ML estimates for materials that may not exist:

ML-r²SCAN run on SnCuSc₂ (P2₁/m) finished: bulk over shear modulus = 1.95